# A fitted model's guesses for real and hypothetical materials (not simulated directly)

Formula, Symmetry, Functional, Hydrostatic bulk modulus [GPa]
SrZnOTe, No. 62, ML-r2SCAN, 48
AgVF6, No. 2, ML-r2SCAN, 13
SrCoPdP, No. 166, ML-r2SCAN, 82
Hf2Ta7AlCo3Sn2, No. 160, ML-r2SCAN, 177
Ba8YSiAg2, No. 148, ML-r2SCAN, 12
CaFe3Zn9, No. 12, ML-r2SCAN, 91
(CH4)2Y3O8, No. 100, ML-r2SCAN+U+rVV10, 63
K2CdNiF6, No. 2, ML-r2SCAN+U, 66
V3PtFe2, No. 12, ML-r2SCAN, 152
Fe3Si7, Im-3m, ML-r2SCAN, 179
Mg3Sc2CdIn2Pt8, I-4m2, ML-r2SCAN, 149
Y3Pt2Rh2Si4, No. 71, ML-r2SCAN, 147
Si2SnSb2Ir2Pt2Pb, Cmc21, ML-r2SCAN, 139
Mn4HgSe2S, P2/m, ML-r2SCAN, 41
ScNi5Pt4, P4/mmm, ML-r2SCAN, 206
NaBe3La(PO4)3F, No. 5, ML-r2SCAN, 103
Nb3MnNi2, No. 123, ML-r2SCAN, 194
TiNb6Al, No. 200, ML-r2SCAN, 161
C7H7AgMoO6, No. 15, ML-r2SCAN+rVV10, 16
HfMoSn4, No. 140, ML-r2SCAN, 105
PtCr4Co5, P4/mmm, ML-r2SCAN, 170
PdRh5Ga4, No. 123, ML-r2SCAN, 211
Mg2ZnGe, No. 156, ML-r2SCAN, 54
Hg4CdSe5, P3m1, ML-r2SCAN+rVV10, 53